The following values are all machine-learning estimates of the named functional's results, rather than calculations or measurements. Some random noise has been added.

For one W atom in an interstitial position and Si substituting for P in adjacent positions in the InP (F-43m) lattice (remark: all defects neutral), the binding energy expected from estimated HSE06 is 2.0 eV.
This section concerns interstitial Mn paired with a single Au interstitial at nearest-neighbour distance in Si2N2O (Cmc21), whose defect-pair binding energy (all species neutral, positive for attraction) in estimated HSE06 is about 3.1 eV.
The value we adopt for the estimated HSE06 binding energy (neutral pair relative to its separate neutral parts, positive if bound) of a single Nb interstitial immediately neighbouring a single Y atom replacing Ga in zinc-blende GaAs is about 0.82 eV.
Estimated HSE06 predicts the pair binding energy (neutral charge states, negative if unbound) for a vacant lattice site and Pd at a site normally held by C side by side in C (Fd-3m) to be 8.8 eV.
Modelling the S vacancy in the first coordination shell of Sn at a site normally held by W in monolayer WS2 (remark: all defects neutral) with estimated HSE06, one finds that the binding energy is 1.6 eV.
For reference, the estimated HSE06 neutral-pair binding energy (positive when the pair is more stable than its separate neutral parts) for a single Sc interstitial next to an extra Ta atom between lattice sites in α-Al2O3 is 0.87 eV.
At the estimated HSE06 level, the defect binding energy (pair and separate parts all uncharged, positive means bound) for one Nb atom in place of a host Ga atom and B on the In sublattice on neighbouring sites in In0.5Ga0.5As, with In and Ga in alternate (001) planes (the real alloy is mostly random) is 0.3 eV.
For the pairwise binding energy for substitutional Zr on the Si site and interstitial Pt side by side in Si3N4 (remark: all defects neutral), the estimated HSE06 value is about 1.1 eV.
For an interstitial Sc atom with a single Zn interstitial as its nearest neighbour in SrTiO3, the binding energy (cost of moving the two defects far apart, all species neutral) expected from estimated HSE06 is -0.1 eV.
Turning to a single Sn vacancy and Pt at a site normally held by Sn in adjacent positions in the rutile SnO2 lattice, the estimated HSE06 binding energy (energy released when two neutral defects form a neutral pair) amounts to 1.0 eV.
In this work, the neutral binding energy (referenced to the two isolated neutral defects, positive if pairing is favoured) for the 1NN complex of Pt on the Sr sublattice with Br at a site normally held by O in tetragonal SrTiO3 at the estimated HSE06 level is 2.47 eV.
Entry for the 1NN complex of one Ni atom in place of a host Ti atom with a single B interstitial in SrTiO3: estimated HSE06 association energy (energy released on pairing, with all species neutral) = 4.9 eV.
If estimated HSE06 is used for one Be atom in place of a host Ce atom next to As on the O sublattice in CeO2, the resulting pair stabilization energy (energy saved by combining two neutral defects into a neutral complex) is about 3.88 eV.
